Estimates, from a fitted model

ML-estimated highest zone-center phonon frequency [cm^-1]
La3W(BrSe2)3 | 277
Hf-Tl compound HfTl | 134
neodymium iridium sulfide (Nd₂Ir₂S₇) | 382
Nd0.2Dy0.8 | 129
SiSe₀.₆S₁.₄ | 591
Cr0.92Co0.08S2 | 420
Sr₁.₈Ba₀.₂Fe₀.₇₄Ni₀.₂₅Te₀.₉O₆ | 754
Br₁₈Cd₃Na₉Y | 225
Na3Sb0.15Nb0.85F8 | 594
manganese iron oxide (MnFeO₂) [#166] | 459
Sr0.94Mn0.06O | 337
rubidium manganese hydride (RbMn₅H₅) | 1197
Mg₃Si₂Te₆ | 472
Ni(PO₃)₂ [#162] | 1146
CuBr₂O₆ | 928
NaTeI3 | 183